Surrogate-model predictions for possibly hypothetical materials (not simulated directly):

formula, space group, case, functional, remark, result
SnSe, Fm-3m, -, ML-HSE, -, predicted band gap 0.00 eV
Zr₃₀Pt₅CBi₁₈, P3̄1m, -, ML-r²SCAN, -, K_0 111 GPa
Sc8Al2MoPt2W7, P21/c, -, ML-r²SCAN, -, rigidity modulus 63 GPa
zinc monoselenide (ZnSe), F4̄3m, "titanium substitutional on zinc (Ti_Zn), under the most favorable growth conditions for the defect", ML-r2SCAN with HSE06 band edges, further charges may be stable, formation energy with the Fermi level at midgap 1.01 eV
Ga2O, P42, -, ML-HSE06+D3, -, formation enthalpy -0.99 eV atom⁻¹
SnGe₂Te₄, R3̄m, (0001) slab, an ML model of the study of adsorption in HSE06 (starting from r2SCAN's structures), -, HSE06 adsorption energy of OH 1.38 eV
Tl₂K, P6₃/mmc, -, ML-r²SCAN, -, Drude plasma energy ħΩ_p 3.87 eV
Ti₆Al₁₃CsS₃₂, P1̄, -, ML-r2SCAN+rVV10, -, rigidity modulus 18.5 GPa
La2Pd2Pb, P4/mbm, (201) surface, ML-RPBE, -, energy of oxygen adsorption with the revised Perdew–Burke–Ernzerhof (RPBE) functional -1.46 eV
Ac₂Si₂O₇, P2₁/c, -, ML-DD-RSH-CAM with spin-orbit coupling, -, predicted band gap 8.22 eV
SnHfO₃, R3̄, (0001) slab, ML-r2SCAN+rVV10, -, IP 5.31 eV
ZnSiP2, I-42d, "Si vacancy, in the growth that favours it most", ML-r2SCAN with HSE06 band edges, further charges may be stable, formation energy with the Fermi level at midgap 2.51 eV
InGaAs2, I-42d, Si on Ga's site, ML-DD-RSH-CAM, further charges may be stable, (1+/0) defect level above the top of the valence band 0.95 eV
CoBaTe₃, Im3̄m, -, ML-r²SCAN, -, rigidity modulus 21.0 GPa
Ca3Ti2O7, R-3, (01-15) surface, ML-r²SCAN, -, IP 5.90 eV
"non-crystalline Si–Na–O (27 at.% Si, 12.7 at.% Na and 60.3 at.% O)", -, -, ML-r2SCAN+rVV10, a learned potential made the glass, mass density ρ_m 2.33 g/cm^3
In0.875Al0.125As0.75Sb0.25/InP on ZnTe(001), -, -, ML-HSE06 + SOC, this method failed a lab check, valence band offset of In₀.₈₇₅Al₀.₁₂₅As₀.₇₅Sb₀.₂₅ with respect to InP 0.53 eV
Pd₄Ba₃Sb₄, Immm, -, ML-r2SCAN+rVV10, -, predicted band gap 0.00 eV
interface of AlP with Al₀.₁₂₅Ga₀.₈₇₅As₀.₉₃₇₅Sb₀.₀₆₂₅ grown on GaAs(001), -, -, ML-HSE06 + SOC, this method failed a lab check, valence band offset of AlP with respect to Al₀.₁₂₅Ga₀.₈₇₅As₀.₉₃₇₅Sb₀.₀₆₂₅ -0.98 eV
WSb₂O₆, Pc, tungsten-on-antimony antisite (W_Sb), ML-HSE, further charges may be stable, (0/1-) defect level above the top of the valence band 2.67 eV
hafnium metal (Hf), P6₃/mmc, Gd as a dilute alloying solute, ML-r²SCAN, -, solution energy referenced to the solute's elemental chemical potential 0.67 eV
Zr₃Mn₂, Pnma, (310) slab, ML-r²SCAN, -, vacuum work function 3.60 eV
CsInSe2, P212121, -, ML-HSE, -, predicted band gap 2.77 eV
AlY₃O₆, Cmc2₁, "magnesium substitutional on aluminum (Mg_Al), under the most favorable growth conditions for the defect", ML-r2SCAN with HSE06 band edges, further charges may be stable, formation energy with the Fermi level at midgap -0.31 eV
Cr₃₁NiO₄₈, Cmm2, -, ML-r²SCAN, -, formation enthalpy -2.33 eV atom⁻¹
ZnHSbS₄, Imm2, -, ML-r2SCAN+U, -, rigidity modulus 15.8 GPa
bilayer CGeN, -, -, ML-r2SCAN+rVV10, this method failed a lab check, interlayer separation energy 0.282 J/m^2
AgBaF₆, Pnnm, -, ML-r²SCAN, -, K_0 43.5 GPa
"non-crystalline Al–Si–La–O–N (27.3 at.% Al, 11.9 at.% Si, 4.9 at.% La, 23.5 at.% O and 32.4 at.% N)", -, -, ML-r2SCAN with HSE06's shift, a learned potential made the glass; this method failed a lab check, predicted E_Tauc 4.56 eV
"a-Al₂O₃ with a Sc₃Mo overlayer, with 7 O/nm² at the interface", -, -, ML-r²SCAN, a learned potential made the glass; this method failed a lab check, WF_eff 3.16 eV
CaYCuS3, P21/m, "(001) surface, from the bulk band edges", ML-r2SCAN+rVV10, -, IP 5.02 eV